Predictions of a model fitted to DFT for known or invented materials:

Compound; Space group; System; Functional; Remark; Result
1L HfSe2 in contact with TiS2; -; -; ML-r²SCAN+rVV10 with HSE06 band edges; this method failed a lab check; Schottky barrier height for electrons 1.03 eV
Ba3Cr2TaO9; Ama2; Cl on O's site; ML-r²SCAN with HSE06 band edges; further charges may be stable; transition level ε(0/+1) measured from the VBM 1.42 eV
non-crystalline SiWOx (Si:W = 63:37); -; -; ML-r²SCAN+rVV10; a learned potential made the glass; density 3.67 g/cm^3
non-crystalline Ge–Sb–Se (16 at.% Ge, 34 at.% Sb and 50 at.% Se); -; -; ML-r²SCAN with HSE06's shift; "a learned potential made the glass; this method failed a lab check"; estimated optical band gap E_g from the Tauc plot 0.90 eV
amorphous Nb73S27 oxide; -; -; ML-r²SCAN+rVV10; a learned potential made the glass; formation energy relative to the pure elements -2.55 eV per atom
SrHCl; P4/nmm, no. 129; -; ML-DFT (r2SCAN); -; electronic dielectric constant 3.29
amorphous Al92Nb8 oxide; -; -; ML-DFT (r2SCAN); a learned potential made the glass; low-frequency dielectric constant 9.7
Bi2Ge2O7; I-42d, no. 122; tin at the bismuth position; an ML model of the study of a defect (r²SCAN, against HSE06's band edges, with one trapped carrier's self-interaction removed); further charges may be stable; defect formation energy for a midgap Fermi level, minimized over the allowed atomic chemical potentials 1.23 eV
ZnGa2Se4; P-3m1, no. 164; (20-21) slab; ML-DFT (r2SCAN); -; surface energy 0.22 J/m²
La3Ta on amorphous Al2O3 with 2 O/nm² between them; -; -; ML-DFT (r2SCAN); "a learned potential made the glass; this method failed a lab check"; EWF 3.28 eV
non-crystalline TiGeTeNbOx (Ti:Ge:Te:Nb = 39:30:26:5); -; -; ML-r²SCAN with HSE06's shift; "a learned potential made the glass; this method failed a lab check"; estimated optical band gap E_g from the Tauc plot 3.93 eV
ZnCl2; Ibam, no. 72; zinc vacancy; ML-hybrid DFT (HSE06); further charges may be stable; transition level ε(-1/0) measured from the VBM 1.99 eV
Ca3SnO; Pm-3m, no. 221; manganese at the calcium position; ML-hybrid DFT (HSE06); further charges may be stable; transition level ε(0/+1) measured from the VBM 0.01 eV
β-Al0.5In0.5GaO3/β-Al0.25Ga1.75O3 on β-Al0.5In0.25Ga1.25O3(001); -; -; an ML model of a dielectric-dependent hybrid + SOC; this method failed a lab check; ΔE_c (β-Al0.25Ga1.75O3 relative to β-Al0.5In0.5GaO3) 0.18 eV
Sr2CaO3; P-3m1, no. 164; magnesium at the calcium position; ML-r²SCAN with HSE06 band edges; further charges may be stable; transition level ε(0/+1) measured from the VBM 0.59 eV
monolayer GaSe on Ta(111); -; -; ML-r²SCAN+rVV10 with HSE06 band edges; this method failed a lab check; Schottky barrier height for electrons 1.78 eV
ZrP2O6Cl2; P-3m1, no. 164; -; ML-r²SCAN+rVV10; -; CBM effective mass 1.23 m_0
CaZrxTi1−xO3 (x = 0.75)/YxBi1−xScO3 (x = 0.5) heterostructure, strained to LaAl0.75In0.25O3 (001); -; -; an ML model of a dielectric-dependent hybrid + SOC; this method failed a lab check; ΔE_v (CaZr0.75Ti0.25O3 relative to Y0.5Bi0.5ScO3) -1.35 eV
Cr5Cu2H3Cl6O10; Fddd; -; ML-r²SCAN+U and HSE06; -; electronic dielectric constant 3.73
1L HfSe2 in contact with Cu(110); -; -; ML-r²SCAN+rVV10; -; unrelaxed work of adhesion 1.00 J/m²
Lu3IrO6; R-3; -; ML-DFT (r2SCAN); -; formation energy from the elements -3.01 eV per atom
ScPt on O-terminated diamond(110); -; -; ML-DFT (r2SCAN); -; energy per unit interface area -3.27 J/m²
Ba4Ga2Te2Se5; P4/mbm, no. 127; (100) slab, from the bulk band edges; ML-hybrid DFT (HSE06); -; E_vac − E_VBM 5.17 eV
AgScSnTe3; P21/m, no. 11; 300 K; ML-r²SCAN+rVV10; -; isotopically pure κ_ph 0.70 W/(m K)